Compound, Space group, System, Functional, Remark, Result
ZrTaTi4Ga4Cu5, P4/mmm, -, ML-r2SCAN, -, bulk modulus 141 GPa
"Pb0.5Ba0.5SnO3–Pb0.5Ba0.5TiO3 heterointerface, (001) orientation, at the in-plane lattice constant of BaZrO3", -, -, an ML model of a dielectric-dependent hybrid with spin–orbit coupling, this method failed a lab check, hole barrier from the first layer into the second -0.62 eV
Fm-3m Pt(110) on I41/amd CaCrO4(101), -, -, ML-r2SCAN+rVV10 with HSE06 band edges, this method failed a lab check, electron barrier 0.45 eV
Zr2Sc2Al7, "Pmma, #51", "Al vacancy diffusion, path: the easiest", ML-r2SCAN on a learned potential's paths, -, migration barrier 0.67 eV
ZnO (0001) contacted by Nb2Se, -, -, ML-r2SCAN with HSE06 band edges, this method failed a lab check, electron barrier -0.65 eV
amorphous W73La27 oxide, -, -, ML-r2SCAN+rVV10, a learned potential made the glass, density 5.91 g/cm³
CaGe3, P63/mmc, (10-10) surface, ML-PBEsol, -, work function 3.16 eV
amorphous Ra71Sn29 oxide, -, -, ML-r2SCAN+rVV10, a learned potential made the glass, density 6.35 g/cm³
La2Ru2Ga2B, "C2/m, #12", -, ML-r2SCAN, -, energy of formation -0.62 eV per atom
Sn(PF6)F, "P1, #1", -, ML-r2SCAN+rVV10, without LO-TO splitting, top optical phonon 867 cm⁻¹
Au4GaSn2Bi, "Pmn21, #31", -, ML-r2SCAN, -, predicted band gap 0.00 eV
"a-SiO2/(Ti,Nb)Ox/a-HfO2 (Ti:Nb = 75:25 in the interlayer)", -, -, ML-r2SCAN, a learned potential made the glass; this method failed a lab check; the HfO2 is largely crystalline, threshold shift -0.121 V
CoGe (100)/rhombohedral MoS2 (0001), -, -, ML-r2SCAN+rVV10 with HSE06 band edges, this method failed a lab check, electron barrier 0.58 eV
Mg2SiO4, "P-3m1, #164", "P-for-Si substitution, growth conditions giving the lowest defect formation energy", ML-r2SCAN with HSE06 band edges, further charges may be stable, formation energy with Fermi level in mid gap 0.20 eV
Rb2CeCu2Se4 (111) surface, "C2/m, #12", -, ML-r2SCAN+rVV10, -, ionization potential 3.90 eV
KTl4O6F, "C2, #5", -, ML-r2SCAN, -, hole mass 3.4 m_e
GaSb (001) contacted by C49-TiSi2, -, -, ML-r2SCAN, -, interface energy 1.06 J/m²
Mg2Si2AsP3, C2, Ga on Mg's site, ML-r2SCAN with HSE06 band edges, further charges may be stable, transition level above valence band (0/-1) 2.04 eV
Li in Pt at 500 K, -, -, ML-r2SCAN, -, free energy of segregation to grain boundaries 0.00 eV
CaCuGe, P-6m2, -, ML-r2SCAN, -, shear modulus 33.9 GPa
K2BrF, "P4/nmm, #129", -, ML-HSE06, -, predicted band gap 6.06 eV
Ti11O18, P1, (010) surface, ML-r2SCAN, -, adsorption energy of CO by r2SCAN -1.04 eV
1L BiOI/NbS2 interface, -, -, ML-r2SCAN+rVV10 with HSE06 band edges, this method failed a lab check, electron barrier 1.31 eV
B13C2 (0001)/ZnAl2S4 (110), -, -, ML-r2SCAN+rVV10 with HSE06 band edges, this method failed a lab check, electron barrier 1.10 eV
Ti4InC2As, "P63mc, #186", -, ML-r2SCAN, -, shear modulus 98 GPa
"CaGeO3–LaY0.5Al0.5O3 heterointerface, (001) orientation, at the in-plane lattice constant of GdScO3", -, -, an ML model of a dielectric-dependent hybrid with spin–orbit coupling, this method failed a lab check, electron barrier from the first layer into the second 3.31 eV
amorphous 54ZnO·24.1Ga2O3·21.9In2O3, -, -, ML-r2SCAN+rVV10, a learned potential made the glass, formation energy -1.77 eV/atom
In0.5Al0.1875Ga0.3125As/Si0.625Ge0.375 on GaAs(001), -, -, ML-HSE06 with spin–orbit coupling, this method failed a lab check, electron barrier from the first layer into the second -0.11 eV
Ta2ReNi (110) surface, "P42/n, #86", -, ML-r2SCAN, -, work function 4.15 eV
TlYTe2, "R-3m, #166", -, ML-r2SCAN+rVV10, -, predicted band gap 0.77 eV
La3BeCN2, P4/mmm, (001) surface, ML-r2SCAN, -, work function 1.98 eV
Y3Ni2Sn, Cmcm, -, ML-r2SCAN, -, bulk modulus 76 GPa